Machine-learning estimates for known or invented materials (not first-principles results):

According to ML-r2SCAN, largely disordered PtY on an a-HfSiO4 substrate (remark: a learned potential made the glass) has a unrelaxed work of separation of 2.8 J/m².
At the ML-r2SCAN+rVV10 with HSE06 band edges level, Sb(0001) on LaScO3(001) (orthorhombic perovskite structure) shows an electron barrier of 3.3 eV.
At the ML model of the study of adsorption in HSE06+D4 (starting from r2SCAN's structures) level, the (100) surface plane of BaLaScO4 in I4mm shows an adsorption energy of OH by HSE06+D4 of 0.7 eV.
According to ML-r2SCAN, Sn3(NO4)F3 in R3 has a static dielectric constant of 17.
At the ML-r2SCAN+rVV10 level, Sn-Zn-Hf-Si-O glass (cation ratio Sn:Zn:Hf:Si = 54:28:13:5) (remark: a learned potential made the glass) shows a formation energy of -2.1 eV/atom.
At the ML-r2SCAN+rVV10 level, Si-Ge-Al-Zr-O glass (cation ratio Si:Ge:Al:Zr = 48:25:17:10) (remark: a learned potential made the glass) shows a Young's modulus of 66 GPa.
According to ML-r2SCAN+rVV10, P2/c GdTaO4(001) on top of I4/mmm CaO2(001) (remark: this method failed a lab check) has a work of separation of 0.8 J/m².
At the ML-HSE06 level, a niobium dopant on a titanium site in bismuth pyrotitanate in C2/m (remark: further charges may be stable) shows a transition level above valence band (0/-1) of 3.5 eV.
At the ML-r2SCAN+rVV10 level, Si23.1Al8.2Y6O53.3N9.4 glass (remark: a learned potential made the glass) shows a formation energy of -2.8 eV/atom.
According to ML-r2SCAN+rVV10, amorphous Hf78Al18Ta4 oxide (remark: a learned potential made the glass) has a formation energy of -3.6 eV/atom.
According to ML-r2SCAN+rVV10 with HSE06 band edges, Au(111) on LiF(110) (rock salt structure) has an electron barrier of 6.6 eV.
According to ML-r2SCAN, Ba2IrCu in R3m (remark: without LO-TO splitting) has a highest zone-center phonon frequency of 189 cm⁻¹.